Surrogate-model predictions

| Compound | Functional | Work of separation (WoS) [J/m^2] |
|---|---|---|
| P42/mnm IrO2(110) on Pm-3m FeRh(100) | ML-estimated r2SCAN+rVV10 | 4.5 |
| tetragonal MnAl(201)/rhombohedral As(0001) interface | ML-estimated r2SCAN+rVV10 | 1.4 |